ML estimates for known or invented materials:

With ML-r2SCAN+rVV10, we obtain for a (001) slab of CsLaSb2TeSe4 (space group Pnma) an ionization potential of 4.97 eV.
Calculations on a (100) slab of Ca3InAlSiSe8 (space group P21/c) with ML-DFT (r2SCAN) yield an ionization potential of 5.79 eV.
With ML-r2SCAN+rVV10, we obtain for a (100) slab of SnAsO (space group C2/m) an ionization potential of 4.80 eV.
Calculations on a (0001) slab of BiCl2 (space group P-3m1) with ML-r2SCAN+rVV10 yield an ionization potential of 6.13 eV.
Calculations on a (111) slab of YbAt2 (space group Pbca) with ML-DFT (r2SCAN) yield an ionization potential of 3.47 eV.
With ML-r2SCAN+rVV10, we obtain for a (010) slab of Al5N3Te3 (space group Pna21) an ionization potential of 5.08 eV.
Calculations on a (111) slab of Ag2AlBO4 (space group P42/nnm) with ML-DFT (r2SCAN) yield an ionization potential of 5.43 eV.
With ML-DFT (r2SCAN), we obtain for a (101) slab of AgZnGaSe3 (space group P21) an ionization potential of 5.85 eV.
With ML-r2SCAN+rVV10, we obtain for a (0001) slab of Ca5P3H (space group P63/mcm) an ionization potential of 2.71 eV.
With ML-DFT (r2SCAN), we obtain for the (111) surface of Cs2TlInBr6 (space group Fm-3m) an ionization potential of 5.71 eV.
With ML-r2SCAN+rVV10, we obtain for the (001) surface of (NO2)Mo2F13 (space group P-1) an ionization potential of 10.06 eV.
Calculations on a (11-1) slab of HgCdO2 (space group C2/m) with ML-DFT (r2SCAN) yield an ionization potential of 5.34 eV.
Calculations on a (001) slab of Mg3InN3 (space group P2/m) with ML-DFT (r2SCAN) yield an ionization potential of 4.08 eV.
With ML-DFT (r2SCAN), we obtain for a (100) slab of CaB2S4 (space group P21/c) an ionization potential of 5.63 eV.
With ML-DFT (r2SCAN), we obtain for a (11-23) slab of BaMg2F6 (space group P-31m) an ionization potential of 8.33 eV.
Calculations on a (100) slab of Ca2SiTe4 (space group Pnma) with ML-r2SCAN+rVV10 yield an ionization potential of 5.41 eV.
Calculations on a (20-25) slab of KAl2FeAg2O6 (space group R3) with ML-r2SCAN+rVV10 yield an ionization potential of 4.29 eV.
With ML-DFT (r2SCAN), we obtain for a (010) slab of Ba6Y2Ga4O15 (space group P2/c) an ionization potential of 4.12 eV.
Calculations on a (001) slab of VP2O7 (space group P21) with ML-r2SCAN+rVV10 yield an ionization potential of 8.29 eV.
With ML-r2SCAN+rVV10, we obtain for a (100) slab of Mg2NbN3 (space group Cmc21) an ionization potential of 4.90 eV.
Calculations on a (11-20) slab of NaAs3RuO6 (space group R-3c) with ML-DFT (r2SCAN) yield an ionization potential of 4.60 eV.
With ML-DFT (r2SCAN), we obtain for the (110) surface of CsNaH2O2 (space group P1) an ionization potential of 4.06 eV.
Calculations on a (120) slab of KNaLiAs (space group Pmn21) with ML-r2SCAN+rVV10 yield an ionization potential of 2.44 eV.
With ML-DFT (r2SCAN), we obtain for the (210) surface of MgAsS (space group Pnma) an ionization potential of 5.00 eV.